At the ML-r²SCAN level, HfZr9Bi2Sb3As5 (P3m1) shows a bulk modulus of 103 GPa.
According to ML-r²SCAN, Ca5Pt2Au intermetallic (I4/mcm, #140) has a bulk modulus of 45 GPa.
According to ML-r²SCAN, the calcium platinum germanide Ca2Pt2Ge (C2/c, #15) has a bulk modulus of 87 GPa.
At the ML-r²SCAN level, PrMo3B2 (P6/mmm) shows a bulk modulus of 208 GPa.